ML-hybrid DFT (HSE06) gives a-As$_{22}$Sb$_{13}$Se$_{65}$ (remark: a learned potential made the glass) a predicted band gap excluding tail states of 1.94 eV.
ML-DFT (r2SCAN) gives BeLaMgNbO$_6$ (space group I$\bar{4}$) a hole effective mass m$_p$* of 2.74 m_e.
ML-hybrid DFT (HSE06) predicts that BiGeSbO6 (space group P312) has an enthalpy of formation of -1.48 eV/atom.
ML-r2SCAN+rVV10 predicts that Ni(001) on a LiCl(001) (rock salt type) substrate (remark: this method failed a lab check) has a reversible work per unit area to separate the interface into two free surfaces of 0.56 J m-2.
ML-r2SCAN+rVV10 predicts that SnTe$_3$ (space group P4/mmm) has a bulk modulus K of 50.6 GPa.
ML-r2SCAN with HSE06's shift predicts that amorphous Al61Ta27B12 oxynitride with 25% N (remark: a learned potential made the glass; this method failed a lab check) has a predicted optical gap E$_{opt}$ from Tauc extrapolation of 4.06 eV.
ML-r2SCAN with HSE06's shift gives amorphous Ge31Si7Se39S23 (remark: a learned potential made the glass; this method failed a lab check) a predicted optical gap E$_{opt}$ from Tauc extrapolation of 1.60 eV.
ML-r2SCAN+rVV10 with HSE06 band edges gives the hexagonal MoS$_2$(0001)/orthorhombic Rb$_2$ZnCl$_4$(001) interface a valence band lineup (film measured from the substrate) of 1.67 eV.